Rough figures, taken from calculations and perturbed at random

[approximate HSE06] monoclinic Ga2O3, N-Si pair (N_O–Si_Ga) (remark: N_O–Si_Ga(+5) is lower with its parts further apart; N_O–Si_Ga(+5) has rearranged away from the named sites; the host may rearrange around N_O–Si_Ga(+5); N_O–Si_Ga(+5) may not be converged): (+5/+2) thermodynamic transition level above the valence band edge = 0.49 eV
[approximate HSE06] ZrHfO4 (space group Pc, no. 7), Y dopant on a Hf site, alloy in an ordered configuration: (0/−1) thermodynamic transition level above the valence band edge = 0.58 eV
[approximate HSE06] wurtzite GaN, C-vacancy pair (C_N–Va_N): (+2/0) thermodynamic transition level above the valence band edge = 1.34 eV
[approximate HSE06] h-BN, C dopant on a B site: (0/−1) thermodynamic transition level above the valence band edge = 5.73 eV
[approximate HSE06] diamond cubic Si (space group Fd-3m, no. 227), S-Ni pair (S_Si–Ni_i) (remark: S_Si–Ni_i(-1) has rearranged away from the named sites; S_Si–Ni_i(-2) has rearranged away from the named sites; at or just beyond a band edge in HSE06): (−1/−2) thermodynamic transition level above the valence band edge = 0.67 eV
[approximate HSE06] baddeleyite-type HfO2, S-vacancy pair (S_O–Va_O) (remark: a level of S_O–v_O may be missing): (+1/0) thermodynamic transition level above the valence band edge = 4.08 eV
[approximate HSE06] wurtzite AlN, C-Zn pair (C_N–Zn_Al): (−1/−2) thermodynamic transition level above the valence band edge = 2.93 eV
[approximate HSE06] α-Al2O3, C-Zn pair (C_Al–Zn_Al): (+2/+1) thermodynamic transition level above the valence band edge = 0.7 eV
[approximate HSE06] low quartz (SiO2), Ga-Ge pair (Ga_Si–Ge_Si): (0/−1) thermodynamic transition level above the valence band edge = 1.35 eV